ML estimates for real and hypothetical materials (not first-principles results):

Formula; Space group; Case; Method; Remark; Result
KIO3; I4cm; temperature: 300; ML-r2SCAN; -; directionally averaged lattice thermal conductivity κl at 300 K for a monoisotopic composition (Peierls–Boltzmann equation, r2SCAN) 0.94 W/(m·K)
amorphous Al56Si40B4 oxide; -; -; ML-r2SCAN+rVV10; a learned potential made the glass; ΔEf -3.05 eV atom⁻¹
Hg4SnV8Pu3O32; I-4; -; ML-HSE06; -; estimated band gap 2.91 eV
Li(110) in contact with Ta-ended tungsten carbide-type TaN(10−11); -; -; ML-r2SCAN+rVV10; this method failed a lab check; interface separation energy 2.24 J/m^2
amorphous Ga0.85Ge0.15O1.57; -; -; ML-r2SCAN+rVV10; a learned potential made the glass; modulus of elasticity 109 GPa
PbCd2SrO4; I-42m; (213) surface; ML-r2SCAN; -; surface energy per unit area 0.59 J/m^2
amorphous B56Si29Ni15 oxide; -; -; ML-r2SCAN+rVV10; a learned potential made the glass; ΔEf -2.59 eV atom⁻¹
Ag13CsTe3Se; P4/nmm; -; ML-r2SCAN+rVV10; -; estimated band gap 0.00 eV